{"formula": "BaAl8C7", "sg": "Amm2", "xc": "ML-r2SCAN meta-GGA", "formation energy [eV per atom]": -0.11}
{"formula": "PrAgSn", "sg": "P6_3mc", "xc": "ML-r2SCAN meta-GGA", "formation energy [eV per atom]": -0.70}
{"formula": "Y5TaIn3Te3S5", "sg": "Pmm2", "xc": "ML-r2SCAN+rVV10", "formation energy [eV per atom]": -1.55}
{"formula": "Mn2Se2S", "sg": "R-3m", "xc": "ML-r2SCAN+rVV10", "formation energy [eV per atom]": -0.82}
{"formula": "Hf2Sn3PtO12", "sg": "Pnma", "xc": "ML-r2SCAN+U", "formation energy [eV per atom]": -2.34}
{"formula": "C30H38N6O2", "sg": "P-1", "xc": "ML-r2SCAN+rVV10", "formation energy [eV per atom]": -0.11}
{"formula": "Li6Sc(BO3)3", "sg": "P2_1/c", "xc": "ML-r2SCAN meta-GGA", "formation energy [eV per atom]": -2.68}
{"formula": "CoBrCl", "sg": "R-3m", "xc": "ML-r2SCAN+U", "formation energy [eV per atom]": -0.92}